{"formula": "Ta2Nb3Bi3S16", "sg": "I4/mmm", "xc": "ML-r2SCAN+rVV10", "bulk modulus K [GPa]": 41.5}
{"formula": "LaSe/Ge(111) Schottky junction", "xc": "ML-r2SCAN with HSE06 band edges", "remark": "this method failed a lab check", "Schottky barrier to the conduction band [eV]": 0.59}